formula, symmetry, method, remark, result
Sb3Ba on amorphous SiO2, -, ML-r2SCAN meta-GGA, a learned potential made the glass; this method failed a lab check, effective metal work function 3.2 eV
La₇Se, Fm3̄m, ML-r2SCAN meta-GGA, -, plasma energy 2.9 eV